Estimated by a model fitted to DFT

Q: What does ML-r²SCAN+rVV10 give for Li(110) on a Sc-terminated aluminium diboride-type ScB2(0001) substrate (remark: this method has passed no lab check, and failed one on pairs that react)?
A: The reversible work per unit area to separate the interface into two free surfaces is 1.61 J/m^2.

Task: estimate the ML-r²SCAN+rVV10 result for hexagonal WSe2(0001) covered by α-Ga(100) (remark: this method failed a lab check: work of separation).
Answer: work per unit area to separate the interface into two free surfaces 0.42 J/m^2

Q: What does ML-r²SCAN+rVV10 give for tetragonal CuInS2(101) covered by tetragonal Sn(101) (remark: this method failed a lab check: work of separation)?
A: The work per unit area to separate the interface into two free surfaces is 0.77 J/m^2.

Q: What does ML-r²SCAN+rVV10 give for P63/mmc C(0001) on Immm CsO(010) (remark: this method failed a lab check: work of separation)?
A: The work per unit area to separate the interface into two free surfaces is 0.38 J/m^2.

Task: estimate the ML-r²SCAN+rVV10 result for tetragonal BiOF(001) covered by orthorhombic antiperovskite Ba3GeO(010).
Answer: work per unit area to separate the interface into two free surfaces 0.71 J/m^2

Q: What does ML-r²SCAN+rVV10 give for antifluorite Be2C(111) covered by hexagonal GaN(10-10)?
A: The work per unit area to separate the interface into two free surfaces is 2.73 J/m^2.

Q: What does ML-r²SCAN+rVV10 give for P4/mmm FeNi(100) on P63/mmc NbSe2(0001)?
A: The work per unit area to separate the interface into two free surfaces is 2 J/m^2.

Task: estimate the ML-r²SCAN+rVV10 result for cubic CdSe(111)A covered by hexagonal Zr(0001) (remark: this method failed a lab check: work of separation).
Answer: work per unit area to separate the interface into two free surfaces 2.57 J/m^2

Q: What does ML-r²SCAN+rVV10 give for cubic Sc2O3(110) covered by C40 NbGe2(10-10) (remark: this method failed a lab check: work of separation)?
A: The work per unit area to separate the interface into two free surfaces is 1.97 J/m^2.

Task: estimate the ML-r²SCAN+rVV10 result for W(110) on a rock salt-type VC(110) substrate (remark: this method has passed no lab check, and failed one on pairs that react).
Answer: reversible work per unit area to separate the interface into two free surfaces 5.71 J/m^2

Q: What does ML-r²SCAN+rVV10 give for Fm-3m ScSb(100) on Pm-3m SmRh(111)?
A: The work per unit area to separate the interface into two free surfaces is 2.09 J/m^2.

Q: What does ML-r²SCAN+rVV10 give for Pmmn CuTe(001) on Pm-3m PdCu3(111)?
A: The work per unit area to separate the interface into two free surfaces is 1.21 J/m^2.